According to ML-r2SCAN, In<sub>3</sub>NS<sub>3</sub>(001) in Pnma has an E<sub>surf</sub> of 0.38 J m⁻².
At the ML-r²SCAN+D3 level, NpTe3 in Cmcm shows a B<sub>0</sub> of 37.3 GPa.
At the ML-r2SCAN level, BeBa<sub>2</sub>K<sub>4</sub>Si<sub>2</sub>O<sub>11</sub>(001) in P2<sub>1</sub> shows an ionisation energy of 3.57 eV.
At the ML-RPBE level, Mo<sub>2</sub>V<sub>2</sub>C<sub>3</sub>(31-1) in C2/m shows a RPBE ΔE<sub>ads</sub>(*H) of -0.49 eV.
At the ML-r²SCAN+rVV10 level, Sc<sub>3</sub>ZnAsSe<sub>4</sub> in P1 shows an effective mass (holes) of 0.47 m_0.
According to ML-r²SCAN with hybrid band edges, a-Al<sub>0.5</sub>Y<sub>0.5</sub>O<sub>1.09</sub>N<sub>0.27</sub>/1L MoSe<sub>2</sub> (remark: a learned potential made the glass; this method failed a lab check) has a CBO (Al<sub>0.5</sub>Y<sub>0.5</sub>O<sub>1.09</sub>N<sub>0.27</sub> − MoSe<sub>2</sub>) of 2.49 eV.
At the ML model of the study of adsorption in HSE06+D4 (starting from r²SCAN's structures) level, TiMg<sub>6</sub>O<sub>8</sub>(100) in Fm-3m shows an energy of adsorption of H<sub>2</sub>O from the D4-corrected HSE06 hybrid functional of -1.16 eV.
At the ML-r²SCAN+U level, YGeO3 in R-3c shows an effective mass (holes) of 1.23 m_0.
According to ML-PBEsol, the (102) surface of Li5Zn6PtCu24 in P-4m2 has an E<sub>surf</sub> of 1.49 J m⁻².
At the ML-r²SCAN+rVV10 level, the NbIrSe<sub>4</sub> homobilayer (remark: this method failed a lab check) shows an energy per unit area required to separate the layers of 0.352 J m⁻².
At the ML-r2SCAN level, UAc<sub>3</sub>O<sub>6</sub>Cl<sub>3</sub> in P6<sub>3</sub>/m shows a static dielectric constant ε<sub>0</sub> of 16.8.
At the ML-BEEF-vdW, on RPBE's structures level, AlPd<sub>5</sub>Mn<sub>2</sub>(021) in Cmmm shows a H adsorption energy (BEEF-vdW) of -0.29 eV.
According to ML-PBEsol, WNbGaO<sub>6</sub> in I222 has a shear modulus of elasticity of 82 GPa.
At the ML-r²SCAN+rVV10 with HSE06 band edges level, P42/mnm GeO2(100) on F-43m BN(110) shows a VBO (GeO<sub>2</sub> − BN) of -1.82 eV.
According to ML-r2SCAN, Au<sub>2</sub>PdNi<sub>2</sub>Sc<sub>10</sub>(010) in Cmmm has an E<sub>surf</sub> of 1.32 J m⁻².
According to ML-r2SCAN, Pt<sub>2</sub>MgSi<sub>2</sub> in P2<sub>1</sub>/m has a shear modulus of elasticity of 39.7 GPa.